According to ML-r2SCAN, Cs4Li2TiGe4O13 (P21) has a distance to the next conduction band of 0.6 eV. At the ML-r²SCAN+rVV10 level, CdMg$_2$Tl$_3$Cl$_9$ (#8) shows a distance to the next conduction band of 0.6 eV. At the ML-r²SCAN+rVV10 level, C$_{28}$H$_{36}$B$_2$ (#2) shows a distance to the next conduction band of 0.7 eV. At the ML-r2SCAN level, Mo$_2$YKO$_8$ (#1) shows a distance to the next conduction band of 0.1 eV.